# Learned estimates of DFT results

[ML-DFT-r2SCAN] amorphous SiO₂/HfO₂ gate stack with 50% Ho–50% W oxide dipole layer (remark: a learned potential made the glass; this method failed a lab check; the HfO2 is largely crystalline): threshold shift = -0.187 V
[ML-r2SCAN+rVV10] HgGaAlTe₄ (I4̄): mean electron mass = 0.30 m_e